{"compound": "Cr4GeMn3Ta4Te16", "space_group": "Pmmm, orthorhombic", "method": "ML-r2SCAN", "vibrational free energy (298 K) [meV/atom]": -43}
{"compound": "Na2O6SnTe", "space_group": "P4/mmm, tetragonal", "method": "ML-r2SCAN", "vibrational free energy (298 K) [meV/atom]": 35}
{"compound": "Be2O7Si2Sr", "space_group": "Pmn21, orthorhombic", "method": "ML-r2SCAN", "vibrational free energy (298 K) [meV/atom]": 81}
{"compound": "CrZn15", "space_group": "P-6m2", "method": "ML-r2SCAN", "vibrational free energy (298 K) [meV/atom]": -39}